Estimates, from a fitted model

# ML-estimated shear modulus [GPa]
potassium neodymium silicide (K0.8Nd0.2Si2): 22
AlN3Zr4 (P63/mmc): 110
Li-Na compound Li0.95Na0.05: 3.8
Fe2O7SiZn2: 59
Ti2SiAl: 78
copper nickel carbide (Cu3NiC4): 57
NbC0.5784S0.3856: 110
MnAlPt2: 63